Estimates, from a fitted model

For each compound: ML-estimated mean atomic volume [Å^3]; ML-estimated thermal conductivity λ [W/(cm K)]; ML-estimated shear modulus [GPa]; ML-estimated Debye temperature [kelvin]
CsCu(NO₂)₃ | 14.75, 0.0147, 12, 224
CuSn₃MoH₁₂N₆O₇ | 10.34, 0.0252, 20, 350
Cd2In [P-62m] | 22.7, 0.65, 10, 141
Tl₃VO₃ | 19.76, 0.0103, 11, 148
DyIrC | 15.77, 0.118, 68, 298
AgO₆Te₂Y | 15.44, 0.0118, 26, 268
EuH₅BrO₃ | 12.01, 0.0179, 16, 279
KGd₂AgSe₄ | 26.9, 0.0112, 23, 203
Ba₂Zn₂CuAs₂O₂ | 19.24, 0.0182, 40, 268
K₂Cd₃Ge₂O₈ | 15.52, 0.0262, 26, 304
Ag₂H₃C₆SIO₄ | 14.14, 0.0096, 7.3, 194
C₆H₄O₅AsW | 12.37, 0.0237, 10, 251
CuH6AuGe5N3Te | 15.91, 0.0175, 15, 233
GeH₆N₂O₁₀ [C2/c, no. 15] | 9.81, 0.0127, 11, 319
CuAs₁₂Ti₄O₁₂N | 17.54, 0.0188, 26, 301
Ag₂H₆Si₃.₈₈Ir₀.₁₂S₂O₇F₆ | 13.20, 0.0121, 12, 260
CeLiSi | 22.5, 0.0244, 34, 314
La₅O₂NTe₄ | 26.9, 0.0149, 28, 216
NaCaAs₃O₉ | 13.36, 0.0251, 33, 399
Cd₀.₈₄Mn₀.₁₆Te | 32.8, 0.0169, 13, 153
HgH₆Ti₂SClN | 12.92, 0.0155, 16, 258
NiHClO | 12.45, 0.0497, 24, 333
Sr2SbH4F13 | 12.23, 0.0106, 14, 281
Rb₂CoP₅O₁₅ | 14.06, 0.0205, 26, 383